* tetragonal Mg3MnTe4 [No. 115]: ML-r2SCAN shifted to the HSE06 gap estimated optical absorption onset relative to E_g 0.133 eV
* orthorhombic CuCoTiO4 [No. 74]: ML-r2SCAN shifted to the HSE06 gap estimated optical absorption onset relative to E_g 0.114 eV
* LiLaGeS3 [P21/m]: ML-r2SCAN+rVV10 shifted to the HSE06 gap estimated optical absorption onset relative to E_g 0.271 eV
* SrCuInS3 [P21/m]: ML-r2SCAN+rVV10 shifted to the HSE06 gap estimated optical absorption onset relative to E_g 0.330 eV
* orthorhombic Nd4HfO8 [No. 62]: ML-r2SCAN shifted to the HSE06 gap (remark: 4f levels left out) estimated optical absorption onset relative to E_g 0.491 eV
* tetragonal Ni7Ga2O10 [No. 82]: ML-r2SCAN+U shifted to the HSE06 gap estimated optical absorption onset relative to E_g 0.372 eV
* tetragonal VGaGe2O8 [No. 139]: ML-r2SCAN shifted to the HSE06 gap estimated optical absorption onset relative to E_g 0.479 eV
* orthorhombic Tm2CdS4 [No. 62]: ML-r2SCAN shifted to the HSE06 gap (remark: 4f levels left out) estimated optical absorption onset relative to E_g 0.424 eV
* tetragonal BiCoC3O3 [No. 141]: ML-r2SCAN+rVV10 shifted to the HSE06 gap estimated optical absorption onset relative to E_g 0.317 eV
* C15H11ClLiN3O4 [P-1]: ML-r2SCAN+rVV10 shifted to the HSE06 gap estimated optical absorption onset relative to E_g 0.053 eV
* orthorhombic LaY3Si4Se8 [No. 36]: ML-r2SCAN+rVV10 shifted to the HSE06 gap estimated optical absorption onset relative to E_g 0.376 eV
* monoclinic PbSO3 [No. 14]: ML-r2SCAN shifted to the HSE06 gap with spin–orbit coupling estimated optical absorption onset relative to E_g 0.088 eV
* Ga6Cr4Se15 [Cm]: ML-r2SCAN shifted to the HSE06 gap estimated optical absorption onset relative to E_g 0.175 eV
* monoclinic PbBPH6Br3 [No. 6]: ML-r2SCAN+rVV10 shifted to the HSE06 gap estimated optical absorption onset relative to E_g 0.097 eV
* monoclinic CsGaP2S7 [No. 5]: ML-r2SCAN+rVV10 shifted to the HSE06 gap estimated optical absorption onset relative to E_g 0.212 eV
* monoclinic SiH2HgN5 [No. 14]: ML-r2SCAN+rVV10 shifted to the HSE06 gap estimated optical absorption onset relative to E_g 0.420 eV